# Neural-network predictions for possibly hypothetical materials

CoNi₂Si₆ [Fm3̄m], (211) facet | ML-BEEF-vdW, on RPBE's structures | adsorption energy of H by BEEF-vdW -0.2 eV
YNb₂Al₄ [I4/mmm], (001) facet | ML-RPBE | adsorption energy of O by RPBE -2.0 eV
Zr₄Ga₃Ge [Pmm2], (010) facet | ML-BEEF-vdW, on RPBE's structures | adsorption energy of N by BEEF-vdW -1.3 eV
VLi₂ [Fd3̄m], (111) facet | ML-DFT-r2SCAN | adsorption energy of NH3 by r2SCAN -0.8 eV
Ba₄PtS₃ [I4/mmm], (116) facet | an ML model of the study of adsorption in HSE06+D4 (starting from r2SCAN+rVV10's structures) | adsorption energy of S by HSE06+D4 -0.7 eV
SmZnAg [P6̄2m], (112̄1) facet | ML-RPBE | adsorption energy of H by RPBE -0.5 eV
YHfV2 [R-3m], (10-14) surface | ML-BEEF-vdW, on RPBE's structures | adsorption energy of O by BEEF-vdW -3.3 eV
Nb₃B [Cmcm], (100) facet | an ML model of the study of adsorption in HSE06 (starting from r2SCAN's structures) | adsorption energy of H by HSE06 -1.3 eV
GaAlO3 [R-3], (01-12) surface | ML-DFT-r2SCAN | adsorption energy of NH3 by r2SCAN -1.5 eV
As2S2Se [R-3m], (0001) surface | an ML model of the study of adsorption in HSE06 (starting from r2SCAN+rVV10's structures) | adsorption energy of H by HSE06 0.9 eV
PoBi₇Pd₃Pt [R3̄m], (112̄0) facet | ML-RPBE | adsorption energy of COOH by RPBE 0.0 eV
HfRh₂Cu [P4/mmm], (110) facet | ML-RPBE | adsorption energy of H by RPBE -0.7 eV
Ce₄Ni₃N₇ [Immm], (114) facet | an ML model of the study of adsorption in HSE06 (starting from r2SCAN's structures) | adsorption energy of CO by HSE06 -1.7 eV
Ti₂CuSi₂ [P4/mbm], (201) facet | an ML model of the study of adsorption in HSE06 (starting from r2SCAN's structures) | adsorption energy of O by HSE06 -1.9 eV
AuV₄Se₈ [F4̄3m], (100) facet | ML-RPBE | adsorption energy of O by RPBE 0.7 eV
Zr₂Ta₃Ir [P6₃/mmc], (0001) facet | ML-RPBE | adsorption energy of H by RPBE -0.9 eV
MnCoGa2 [P4/mmm], (102) surface | ML-RPBE | adsorption energy of H by RPBE -0.3 eV
MoAg [P6₃mc], (101̄2) facet | ML-RPBE | adsorption energy of N by RPBE -0.5 eV
Cr16Te3 [R-3m], (0001) surface | an ML model of the study of adsorption in HSE06+D4 (starting from r2SCAN's structures) | adsorption energy of O by HSE06+D4 0.7 eV
CuZn₂AlS₄ [I4̄2m], (102) facet | ML-RPBE | adsorption energy of O by RPBE 1.4 eV
LuTiCo6Fe4 [P6/mmm], (10-10) surface | ML-DFT-r2SCAN | adsorption energy of CH3 by r2SCAN -0.1 eV
InSn₂GeTe₂ [P6₃/mmc], (0001) facet | ML-RPBE | adsorption energy of H by RPBE 0.8 eV
Sc₃LaO₆ [Cmc2₁], (010) facet | an ML model of the study of adsorption in HSE06+D4 (starting from r2SCAN's structures) | adsorption energy of OH by HSE06+D4 0.6 eV
Hf3Se4 [C2/m], (101) surface | an ML model of the study of adsorption in HSE06 (starting from r2SCAN's structures) | adsorption energy of O by HSE06 -1.5 eV